Estimates, from a fitted model

Columns: ML-estimated thermal conductivity [W/(m K)]; ML-estimated enthalpy of formation ΔH_f [eV/atom]; ML-estimated volume per atom [Å³ per atom]; ML-estimated Debye characteristic temperature [K]; ML-estimated highest zone-center phonon frequency [meV]
Li2YbLuCl8, 1.21, -2.41, 23.7, 212, 43.5
Mg3Pb2S5, 1.27, -1.19, 21.4, 284, 41.4
Mn3Sn2Te6, 1.17, -0.39, 28.6, 151, 24.9
CsSm2Ag3S5, 0.59, -1.36, 24.3, 226, 38.3
KLu(CrO4)2, 3.10, -2.30, 15.03, 294, 120
AgMgIn, 70, -0.16, 20.4, 220, 25.8
Yb0.98Ca0.02Mg2Sb2, 2.60, -0.81, 28.3, 243, 30.4
Ta4SnTe4, 1.52, -0.33, 26.8, 166, 28.0
Tm0.001Ni0.999MoO4, 3.68, -1.77, 11.70, 432, 113
MnAsSe3 [R-3], 3.66, -0.42, 23.9, 196, 37.1
Cr1.42CuSn0.58S4, 1.39, -0.72, 18.03, 315, 47.9
TeBr4, 0.54, -0.39, 35.4, 113, 28.1
CoH6Cl2O3, 2.35, -1.04, 11.06, 354, 345
Y3Ta0.75Sb0.25O7 [No. 20], 1.50, -3.65, 13.34, 490, 106
Ca4BiReO, 1.29, -1.29, 23.8, 267, 46.6
Al0.82Ga0.18N, 25.0, -1.49, 10.61, 852, 98.2
PbS0.8Se0.2, 1.41, -0.50, 26.7, 181, 10.7
RuC2, 67, 0.26, 9.11, 732, 123
EuAsS4 [No. 14], 1.80, -0.94, 24.2, 220, 56.2
KAsS2, 1.51, -0.73, 27.6, 188, 49.0
MgCr2Se4, 3.29, -0.93, 21.6, 266, 38.8
Cd3Si2C4N10, 3.47, -0.22, 13.85, 359, 266
Tm5Gd3O12 [No. 230], 4.68, -3.88, 14.72, 390, 78.7
CsPr2IrO6, 1.80, -2.47, 15.56, 296, 87.9
CdSnSb2, 3.41, -0.05, 33.9, 197, 23.6
RbTaWS6, 1.39, -0.93, 25.4, 169, 63.3
Sr(HSe)2, 2.80, -0.96, 22.4, 180, 333
Co2Se3, 2.59, -0.37, 16.52, 322, 34.3
EuAl2P2 [P63/mmc], 6.4, -1.01, 22.3, 372, 53.0
SrYb2Bi2, 1.49, -1.03, 34.3, 161, 16.6
ErTaSb, 9.8, -0.69, 22.8, 219, 24.7
NiCrO2, 43.8, -1.70, 10.23, 502, 83.5